Surrogate-model predictions

surrogate HSE run on aluminum nitride (AlN), Fe-for-Al substitution adjacent to a vanadium interstitial finished: binding energy ((Fe_Al-vanadium_i)^••• from Fe_Al^× + vanadium_i^•••, positive = bound) = 0.11 eV
estimated HSE06 run on 4H-SiC, potassium substituting for carbon beside substitutional boron on the silicon sublattice (remark: shallow levels aren't counted) finished: E_C − ε(-2/-3) = 0.39 eV
ML-estimated HSE06 run on monoclinic HfO2, Nb_Hf-W_Hf pair finished: pair binding energy at total charge +3 = -0.23 eV
ML-estimated HSE06 run on α-Al2O3, Ga on the O sublattice adjacent to N substituting for O finished: binding energy (positive if they attract) (Ga_O(-1) + N_O(-1) → Ga_O–N_O(-2)) = -0.04 eV
estimated HSE06 run on β-Ga2O3, Ba on the Ga site paired with Li at a Ga site (remark: shallow levels aren't counted) finished: thermodynamic +1/0 level above the valence band = 1.05 eV